compound  theory  remark  Young's modulus (Y) [GPa]
amorphous As16Sb62Te22  ML-r2SCAN+rVV10  a learned potential made the glass  28.1